Surrogate-model predictions

| Crystal | Symmetry | System | Method | Remark | Result |
|---|---|---|---|---|---|
| monoclinic HfO2 | - | extra F atom between lattice sites directly beside one Cu atom in an interstitial position | estimated HSE06 | shallow levels aren't counted | transition level below conduction band (+2/+1) 4.7 eV |
| hexagonal GaN | - | beryllium at a gallium site next to potassium on the gallium site | ML-estimated HSE06 | shallow levels aren't counted | CBM-referenced depth of ε(-1/-2) 1.57 eV |
| HfZrO4 | Pc | Si on the O site paired with interstitial Li, an ordered alloy | estimated HSE06 | shallow levels aren't counted | +7/+5 level below the conduction band minimum 3.39 eV |
| 4H-SiC | P63mc | extra, interstitial Co atom beside Mg replacing a Si atom | ML-estimated HSE06 | shallow levels aren't counted | +2/+1 thermodynamic level below the CBM 3.04 eV |